Properties predicted by machine learning for known or invented materials (not simulated directly)

Q: What does ML-r²SCAN+rVV10 give for LuKGeS3 [#11]?
A: The shear modulus is 22.7 GPa.

Q: What does ML-HSE06 give for Tl2SiTe3O12 [R-3m]?
A: The estimated VBM–CBM gap is 3.22 eV.

Q: What does ML-r²SCAN give for the (201) surface of W3Ni4Pt2 [Cmmm]?
A: The surface energy per unit area is 2.55 J m-2.

Task: estimate the ML-r²SCAN result for a-Fe69Zr7Si19P5 (remark: a learned potential made the glass).
Answer: energy of formation from the elements -0.16 eV per atom

Task: estimate the ML model of the study of adsorption in HSE06 (starting from r²SCAN's structures) result for a (010)-oriented surface of MoTi6Se3N5 [#11].
Answer: Ead of H using HSE06 -0.46 eV

Q: What does ML-r²SCAN+rVV10 give for amorphous Si62Sc28Ti10 oxide (remark: a learned potential made the glass)?
A: The energy of formation from the elements is -3.19 eV per atom.

Q: What does ML-HSE06 give for Dy_Zn in Zn7MgSe8 [#216] (remark: further charges may be stable; 4f levels left out)?
A: The (0/+1) donor level above the valence band is 2.51 eV.

Task: estimate the ML-r²SCAN on a learned potential's paths result for Ni_i diffusion in Ni3Au [#139] (path: the easiest).
Answer: migration energy 0.22 eV

Task: estimate the ML-r²SCAN result for a-Zr62Cu38 (remark: a learned potential made the glass).
Answer: volumetric mass density 7.13 g/cm3

Q: What does ML-r²SCAN+rVV10 give for Na2BAlS4 [I-4]?
A: The shear modulus is 16.5 GPa.

Q: What does ML-r²SCAN+U+rVV10 give for CrCs2Br2Cl2 [#64]?
A: The effective mass of holes is 2.90 m_0.

Task: estimate the ML-r²SCAN result for amorphous As64Sr36 oxynitride with 37% N (remark: a learned potential made the glass).
Answer: estimated band gap including tail states 2.61 eV